Learned estimates of DFT results for known or invented materials (not calculations)

formula & theory & remark & density ρ [g/cc] \\
\hline
a-B$_2$O$_3$-MgO-PbO (molar ratio 37.9:40:22.1) & ML-r²SCAN+rVV10 & a learned potential made the glass & 4.01 \\
a-SnO$_2$-Al$_2$O$_3$-In$_2$O$_3$ (molar ratio 82.4:14.1:3.5) & ML-r²SCAN+rVV10 & a learned potential made the glass & 6.02 \\
a-Al$_2$O$_3$-Sc$_2$O$_3$-La$_2$O$_3$ (30 mol% Sc$_2$O$_3$ and 19 mol% La$_2$O$_3$, balance Al$_2$O$_3$) & ML-r²SCAN+rVV10 & a learned potential made the glass & 4.12 \\
Fe$_{41}$Mg$_{36}$Zr$_{23}$ metallic glass & ML-r2SCAN meta-GGA & a learned potential made the glass & 4.86 \\
glassy Si-Al-O-N (cation ratio Si:Al = 88:12, N/(N+O) = 0.65) & ML-r²SCAN+rVV10 & a learned potential made the glass & 2.90 \\
Ti$_{52}$Ni$_{37}$Ge$_7$Si$_4$ metallic glass & ML-r2SCAN meta-GGA & a learned potential made the glass & 6.13 \\
a-SnO$_2$-La$_2$O$_3$ (molar ratio 89.5:10.5) & ML-r²SCAN+rVV10 & a learned potential made the glass & 6.47 \\
Ir$_{66}$Al$_{24}$Zr$_{10}$ metallic glass & ML-r2SCAN meta-GGA & a learned potential made the glass & 14.05 \\
a-S$_{45}$Te$_{36}$Si$_{19}$ & ML-r²SCAN+rVV10 & a learned potential made the glass & 3.49 \\
Ti$_{65}$Zr$_{29}$B$_6$ metallic glass & ML-r2SCAN meta-GGA & a learned potential made the glass & 5.26 \\
a-ZnO-SiO$_2$-B$_2$O$_3$ (molar ratio 51:44.8:4.2) & ML-r²SCAN+rVV10 & a learned potential made the glass & 3.60 \\
a-P$_{0.63}$B$_{0.37}$O$_{1.5}$N$_{0.42}$ & ML-r²SCAN+rVV10 & a learned potential made the glass & 2.43 \\